Surrogate-model predictions

ML-predicted r2SCAN+rVV10 run on TiSe2(0001) (P-3m1) deposited on Mo3Si(111) (Pm-3n) finished: separation work = 2.1 J/m²
ML-predicted r2SCAN+rVV10 run on PtCoO2(0001) (R-3m) deposited on Ni3Se2(01-12) (R32) finished: separation work = 3 J/m²
ML-predicted r2SCAN+rVV10 run on Sn(110) (I41/amd) deposited on PaIr3(100) (Pm-3m) finished: separation work = 3.7 J/m²
ML-predicted r2SCAN+rVV10 run on Lu(10-10) (P63/mmc) deposited on MoTe2(0001) (P63/mmc) (remark: this method failed a lab check: work of separation) finished: separation work = 1.5 J/m²
ML-predicted r2SCAN+rVV10 run on Ce(111)/4H-structured SiC(10−10) (remark: this method failed its lab check) finished: ideal work of separation (W_sep) = 3.6 J/m²
ML-predicted r2SCAN+rVV10 run on WSi2(001) (I4/mmm) deposited on NbRu(111) (P4/mmm) finished: separation work = 5 J/m²
ML-predicted r2SCAN+rVV10 run on P63/mmc Ru(0001) on P63/mcm Hf5Al3N(0001) finished: separation work = 4.7 J/m²
ML-predicted r2SCAN+rVV10 run on Ti3Se4(10-10) (P63/m) deposited on KZnF3(110) (Pm-3m) (remark: this method failed a lab check: work of separation) finished: separation work = 1.1 J/m²
ML-predicted r2SCAN+rVV10 run on I4/mmm Sr2TiO4(001) on Fm-3m LiI(100) finished: separation work = 0.4 J/m²
ML-predicted r2SCAN+rVV10 run on K(110) on W2C(111) (ζ-Fe2N structure) (remark: this method has passed no lab check, and failed one on pairs that react) finished: ideal work of separation (W_sep) = 1.1 J/m²
ML-predicted r2SCAN+rVV10 run on Y2BiO2(001) (I4/mmm) deposited on MgAu(111) (Pm-3m) finished: separation work = 2.2 J/m²
ML-predicted r2SCAN+rVV10 run on TiC(100) (Fm-3m) deposited on TiPtGe(110) (F-43m) (remark: this method failed a lab check: work of separation) finished: separation work = 2.5 J/m²
ML-predicted r2SCAN+rVV10 run on P42/mnm CrO2(100) on Fm-3m VN(100) finished: separation work = 2.4 J/m²
ML-predicted r2SCAN+rVV10 run on NiMnSb(110) (F-43m) deposited on Pd2B(101) (Pnnm) finished: separation work = 2.5 J/m²
ML-predicted r2SCAN+rVV10 run on LaH2(111) (Fm-3m) deposited on Ni(110) (Fm-3m) finished: separation work = 3.1 J/m²
ML-predicted r2SCAN+rVV10 run on CuBSe2(110) (I-42d) deposited on BaSnF6(01-12) (R-3) finished: separation work = 0.3 J/m²